Machine-learning estimates, not calculations

{"compound": "monoclinic HfO2", "space_group": "P21/c", "system": "Be on Hf's site next to W on Hf's site", "method": "ML-HSE", "binding energy (positive if they attract) (Fermi level at the conduction band's bottom) [eV]": -0.52}